At the ML-r2SCAN level, the (010) face of TaGaB4 (tantalum gallium boride) (Cmmm, orthorhombic) shows a work function of 4.4 eV.
At the ML-r2SCAN+rVV10 level, I-4 ZnIn2Se4(100) grown on P-6m2 WC(10-10) (remark: this method failed a lab check) shows a work of separation of 1.0 J/m².
At the ML-r2SCAN level, the Zn3Y–ZrO2 interface, interfacial oxygen 7 nm⁻² (remark: a learned potential made the glass) shows a unrelaxed work of separation of 3.6 J/m².
According to ML-r2SCAN+rVV10, Pnma Co2Si(001) grown on I-42d CuGaS2(110) (remark: this method failed a lab check) has a work of separation of 1.8 J/m².
According to ML-r2SCAN+rVV10, I4/mmm TiAl3(112) grown on F-43m YNiBi(110), coincidence cell 2 (remark: this method failed a lab check) has a work of separation of 2.2 J/m².
At the ML-r2SCAN level, the Sr-Ag-Mg compound Sr2Ag2Mg3 (R3, rhombohedral) shows a plasma frequency of 3.8 eV.
At the ML-r2SCAN+U level, TaVF6 (R-3m) shows a mean electron mass of 4 electron masses.
At the ML-r2SCAN, from the Fermi surface level, the Li-In-Pb compound LiInPb4 (I4/mcm, tetragonal) shows a mean plasma frequency of 4.9 eV.